crystal, space group, case, theory, remark, IP [eV]
monoclinic Ba3Sr3Ga2B2O12(20-1) slab, C2/m, -, ML-DFT-PBEsol, -, 4.3
rhombohedral GaBiF6(01-12) slab, R-3, -, ML-DFT-r2SCAN, -, 8.7
orthorhombic ZnAs(100) slab, -, -, ML-DFT-r2SCAN, -, 4.9
orthorhombic Cu2CaO3(001) slab, Pmmn, -, ML-DFT-r2SCAN, -, 2.5
monoclinic TmWO4Cl(001) slab, C2/m, -, ML-DFT-r2SCAN, 4f levels left out, 8.6
rhombohedral HgMgSeS(11-20) slab, R3m, -, ML-DFT-r2SCAN, -, 5.7
rhombohedral Rb4CaCl6(11-20) slab, R-3c, -, ML-r2SCAN+rVV10, -, 6.3
Rb2Te, Pnma, (101) surface, ML-r2SCAN+rVV10, -, 3.0
trigonal Sr3CrS2O12(2-1-11) slab, P-3, -, ML-DFT-r2SCAN, -, 6.8
rhombohedral Fe2GaMoO6(01-12) slab, R3, -, ML-r2SCAN+U, -, 5.2
rhombohedral SrTl2In2Cu2S6(0001) slab, R-3m, -, ML-r2SCAN+rVV10, -, 4.0
monoclinic Rb3ReO5(11-1) slab, P21/c, -, ML-r2SCAN+rVV10, -, 4.0